Surrogate-model predictions

silicon, complex formed by interstitial vanadium and interstitial carbon by ML-estimated HSE06 (remark: shallow levels aren't counted) → transition level below conduction band (+1/0) 0.37 eV
baddeleyite-type hafnia, Co_i-W_Hf associate by ML-HSE06 (remark: shallow levels aren't counted) → transition level below conduction band (+1/0) 1.67 eV